{"formula": "hexagonal In10Sb2As3S15", "sg": "P6/mmm", "xc": "ML-r²SCAN+D4", "estimated electronic band gap [eV]": 0.0}
{"formula": "tetragonal RbRuIrAs2", "sg": "I-4m2", "xc": "ML-r2SCAN", "incompressibility [GPa]": 56}
{"formula": "In0.375Al0.25Ga0.375As/Ga0.5In0.5As heterojunction, strained to InAs (001)", "xc": "ML-HSE06 + spin-orbit coupling", "remark": "this method failed a lab check", "band offset VBM(In0.375Al0.25Ga0.375As) − VBM(In0.5Ga0.5As) [eV]": -0.1}
{"formula": "R-3m MgB9N(0001) on R-3c Ga2O3(10-11), fit 2", "xc": "ML-r²SCAN+rVV10 with HSE06 band edges", "band offset VBM(MgB9N) − VBM(Ga2O3) [eV]": 3.3}